Machine-learning estimates, not calculations

Formula & Method & Work of separation W_sep [J/m2] \\
\hline
tetragonal Nb₅Se₄ (100) with a cubic Rh (111) overlayer & ML-r2SCAN+rVV10 & 2 \\